Surrogate-model predictions

crystal; space group; system; method; result
molybdenite (molybdenum disulfide); P63/mmc; interstitial F atom adjacent to substitutional Re on the Mo site; estimated HSE06; E_b (neutral defects, positive = bound) 1.35 eV
wurtzite gallium nitride; -; substitutional P on the N site adjacent to substitutional Hf on the Ga site; ML-HSE06; E_b ((Hf_Ga-P_N)^{+1} from Hf_Ga^{+1} + P_N^{0}, positive = bound) -0.22 eV